Machine-learning estimates, not calculations

Crystal & Functional & Remark & Work of interfacial separation [J m-2] \\
\hline
Ti3InN(111) [Pm-3m] on Ba3Nb2O8(0001) [R-3m] & ML-r2SCAN+rVV10 & this method failed a lab check: work of separation & 1.06 \\
SrSn(111) [Cmcm] on NbC(100) [Fm-3m] & ML-r2SCAN+rVV10 & - & 1.11 \\